Estimated by a model fitted to DFT

According to ML-predicted hybrid DFT (HSE06), S incorporated on the O sublattice complexed with a Fe interstitial defect in baddeleyite-type HfO2 (remark: shallow levels aren't counted) has a transition level above valence band (+7/+5) of 0.86 eV.